Surrogate-model predictions for known or invented materials (not calculations)

Sc2Pt/N-terminated diamond(110) by ML-r2SCAN → interface energy 4.0 J/m²